Estimated by a model fitted to DFT

ML-HSE06 predicts that P replacing a La atom next to a Zn_Al substitution in rhombohedral LaAlO3 (space group R-3c) (remark: shallow levels aren't counted) has an energy of the -3/-4 transition above the valence band top of 5.13 eV.
ML-estimated HSE06 predicts that antimony replacing a silicon atom next to a copper atom at an interstitial site in diamond cubic Si has an equilibrium binding energy at the valence band's top of -0.4 eV.
ML-HSE06 predicts that a Cu atom at an interstitial site beside substitutional Cu on the Si sublattice in α-quartz SiO2 has a charge-conserving binding energy for Cu_Si(-3) + Cu_i(+1) → Cu_Si–Cu_i(-2) of 3.63 eV.
estimated HSE06 predicts that P on C's site next to Sc on C's site in diamond has a binding energy (positive if they attract) (P_C(+1) + Sc_C(-1) → P_C–Sc_C(0)) of -0.06 eV.
ML-predicted HSE06 predicts that a complex of Hf on the W site and Ni substituting for W in 2H-WSe2 (space group P63/mmc) (remark: shallow levels aren't counted) has a (-2/-3) level measured from the valence band maximum of 1.35 eV.
surrogate HSE06 gives F on O's site next to Ta on Ge's site in quartz-type GeO2 (remark: shallow levels aren't counted) a transition level above valence band (+2/0) of 3.25 eV.
ML-HSE06 predicts that the nearest-neighbour configuration of the In_Ga substitutional defect and a single O interstitial in wurtzite GaN (space group P63mc) (remark: shallow levels aren't counted) has an energy of the 0/-2 transition above the valence band top of 2.48 eV.
ML-HSE06 predicts that a single Si atom replacing Ga next to Ca on the Ga sublattice in β-Ga2O3 (space group C2/m) (remark: shallow levels aren't counted) has a transition level for +1/0 relative to the VBM of 0.53 eV.
ML-estimated HSE06 gives the nearest-neighbour pair of a single N atom replacing As and Ge on the Ga sublattice in zinc-blende GaAs (remark: shallow levels aren't counted) a transition level below conduction band (+1/0) of 0.26 eV.
surrogate HSE06 predicts that an empty S lattice site directly beside an interstitial Na atom in 2H-MoS2 (space group P63/mmc) has a binding energy with pair and constituents neutral of 1.42 eV.
surrogate HSE06 predicts that an interstitial F atom with the Na_Zr substitutional defect as its nearest neighbour in m-ZrO2 has an energy gain upon Na_Zr(-1) + F_i(-1) → Na_Zr–F_i(-2) of 1.53 eV.
estimated HSE06 predicts that P replacing a C atom next to Se on the Si site in 4H-SiC (remark: shallow levels aren't counted) has a transition level above valence band (+1/0) of 2.99 eV.